Surrogate-model predictions

- monoclinic hafnium dioxide (space group P2<sub>1</sub>/c), N–Sn complex (N<sub>O</sub>–Sn<sub>Hf</sub>): surrogate HSE binding energy for neutral defects (positive = bound) 0.31 eV
- cubic Sc2O3 (space group Ia-3), Hf on Sc's site next to interstitial Na: surrogate HSE binding energy for Fermi energy at the conduction band edge (positive = bound) 0.28 eV